* interface between scandium dihydride and diamond(110): ML-r2SCAN with HSE06 band edges (remark: this method failed a lab check) hole Schottky barrier 1.01 eV